{"compound": "La3SnTe4", "space_group": "Cmc21, orthorhombic", "method": "ML-r2SCAN+rVV10", "formation enthalpy [eV atom⁻¹]": -1.61}